Machine-learning estimates, not calculations

compound & symmetry & system & theory & result \\
\hline
zinc-blende InP & - & Ge_In-N_P complex & surrogate HSE06 & binding energy for Ge_In(+1) + N_P(0) → Ge_In–N_P(+1) -0.13 eV \\
CaF2 & Fm-3m & B_Ca substitution next to I substituting for F & surrogate HSE06 & binding energy of the pair in charge state -1 2.03 eV \\
baddeleyite-type HfO2 & - & complex formed by an As dopant on an O site and the vanadium interstitial & surrogate HSE06 & pair binding energy (As_O^{-} + vanadium_i^{2+} -> (As_O-vanadium_i)^{+}, positive means attraction) 1.25 eV \\
HfZrO4 & Pc & In_Hf-Sr_Hf pair, an ordered alloy & estimated HSE06 & binding energy (positive if they attract) (Fermi level at the conduction band's bottom) -0.26 eV \\
crystalline InGaZnO4, with Ga and Zn ordered in rows & - & interstitial F atom next to the Lu_In substitutional defect & ML-estimated HSE06 & energy released by the reaction Lu_In(0) + F_i(+1) → Lu_In–F_i(+1) 0.46 eV \\
2H-MoS2 & P63/mmc & nearest-neighbour configuration of an extra Fe atom between lattice sites and substitutional Nb on the Mo site & ML-estimated HSE06 & binding energy (positive if they attract) (Nb_Mo(-1) + Fe_i(+1) → Nb_Mo–Fe_i(0)) 0.53 eV \\
3C-SiC & F-43m & one Ge atom in place of a host Si atom immediately neighbouring one O atom in place of a host Si atom & ML-HSE06 & binding energy (attraction positive) for Ge_Si(0) + O_Si(+2) → Ge_Si–O_Si(+2) 0.06 eV \\
cubic Sc2O3 & - & nearest-neighbour pair of Ge on the Sc sublattice and substitutional F on the O site & estimated HSE06 & binding energy, neutral complex from neutral partners 2.65 eV \\